Estimates, from a fitted model

Columns: ML-estimated fundamental gap [eV]; ML-estimated low-frequency dielectric constant; ML-estimated thermal conductivity [W/m·K]; ML-estimated average atomic volume [Å^3]
La2Zr1.07Ce0.93O7 = 3.16, 25.2, 2.46, 14.9
NaInS$_{1.26}$O$_{0.74}$ = 2.86, 11.1, 2.17, 19.6
Zn$_{0.25}$Cd$_{0.75}$SiAs$_2$ = 1.63, 13.0, 3.66, 23
Mn$_2$Gd$_2$O$_5$ = 3.14, 22.3, 2.28, 12.9
Zn$_{0.9}$Na$_{0.1}$O = 3.18, 8.7, 9.7, 12.3
RbSnPS5 = 2.57, 10.8, 0.96, 27
SnGe0.92Si0.08S3 = 2.26, 14.3, 1.33, 25
HgCaGeSe$_4$ = 2.25, 15.5, 0.60, 26
Cu$_3$PS$_{1.58}$Se$_{2.42}$ = 1.69, 11.5, 1.53, 19.3
Ga$_2$CaSr$_2$P$_4$ = 1.40, 17.3, 1.76, 23
V$_2$TmLaO$_8$ = 3.44, 12.0, 5.2, 13.8
Ba$_2$Sr$_{0.25}$Mg$_{0.75}$WO$_6$ = 3.54, 19.4, 3.25, 13.6
Sb$_2$CS = 1.10, 20.7, 3.66, 23
LiMgSb$_{0.25}$Bi$_{0.75}$ = 0.46, 16.2, 3.61, 25
MoO$_{0.89}$Se$_{1.11}$ = 1.49, 13.6, 20.0, 16.5
AgSc$_3$CaS$_6$ = 2.11, 15.0, 2.00, 21
Ce8Sb2Se1.5S13.5 = 1.88, 21.5, 0.88, 25
FeSbN$_3$ = 1.37, 18.7, 10.0, 13.2
Cu2SiPbS5.94Se0.06 = 1.58, 13.1, 0.94, 21
Gd$_{0.4}$Nd$_{0.6}$PO$_4$ = 7.40, 10.4, 3.46, 12.3
Ca$_{3.5}$Nd$_{0.5}$Bi$_3$ = 0.34, 20.5, 0.96, 32
Fm-3m Cs2Hf0.99Re0.01Cl6 = 4.33, 6.4, 0.70, 31
Pd$_2$Sn$_3$Ca$_9$Ba$_2$S$_{19}$ = 1.82, 13.3, 0.90, 24
Ba$_{0.92}$Pt$_{0.08}$LaAgTe$_2$Se = 1.56, 15.3, 0.72, 31